Task: estimate the ML-DFT-r2SCAN result for Ca3RuCu2 (space group P63/mcm).
Answer: width of the hyperbolic frequency range 0.000 eV

Q: What does ML-DFT-r2SCAN give for Au₂PTa₆ (space group P3̄m1)?
A: The width of the hyperbolic frequency range is 0.000 eV.